Estimated by a model fitted to DFT

ML-estimated HSE06 run on zinc-blende ZnSe (F-43m), empty Se lattice site next to one Al atom in place of a host Zn atom finished: binding energy with pair and constituents neutral = 0.03 eV
ML-predicted HSE06 run on cubic CeO2, carbon atom occupying a cerium site paired with germanium in place of one cerium atom (remark: shallow levels aren't counted) finished: transition level above valence band (+2/+1) = 0.84 eV
ML-estimated HSE06 run on β-Ga2O3 (C2/m), Al on the Ga site paired with Mo on the Ga site finished: binding energy in the neutral charge state = -0.01 eV
ML-predicted HSE06 run on diamond cubic Si (Fd-3m), 1NN complex of Si at an interstitial site with Co at an interstitial site finished: binding energy (positive if they attract) (Fermi level at the valence band's top) = -0.28 eV
estimated r2SCAN run on TiO2, Mo atom at an interstitial site with charge +2, rutile finished: energy barrier for diffusion (excluding formation) = 1.74 eV
estimated HSE06 run on cubic Y2O3, selenium on the oxygen site next to an oxygen interstitial (remark: shallow levels aren't counted) finished: E(0/-2) − E_VBM = 2.7 eV
ML-HSE06 run on orthorhombic Si2N2O, Ga at a site normally held by Si and substitutional C on the N site on neighbouring sites (remark: shallow levels aren't counted) finished: ε(+1/0) referenced to the valence band edge = 0.34 eV
ML-estimated HSE06 run on α-quartz SiO2, Na-on-Si substitution next to Ga substituting for Si finished: binding energy of the pair in charge state -4 = -2.19 eV